Estimates, from a fitted model

Columns: ML-estimated band gap energy [electron-volts]; ML-estimated Debye characteristic temperature [K]; ML-estimated bulk modulus B [GPa]
Li₀.₃Ag₀.₇Cl = 3.70, 172, 35.1
Sr₂PbO₂ = 1.23, 232, 52
Cu₃NbS₃.₁Se₀.₉ = 2.41, 283, 44.1
K₃ErSi₃Cl₁₈ = 6.19, 178, 12.0
Tl0.15Zn0.08Hg1.92Se3 = 1.06, 140, 35.0
RbMnMo₃PSe₁₀ = 0.90, 187, 33.0
CsNb₀.₁₅Pb₁.₈₅Br₅ = 3.14, 109, 12.4
Zn₀.₈Mn₀.₂Te = 2.26, 206, 45.4